| Crystal | Symmetry | Functional | Maximum theoretical PV efficiency for a 0.5-micrometer-thick absorber (direct absorption only) [%] |
|---|---|---|---|
| CdAlTe4 | P-1 | ML-r2SCAN+rVV10 shifted to the HSE06 gap | 25.3 |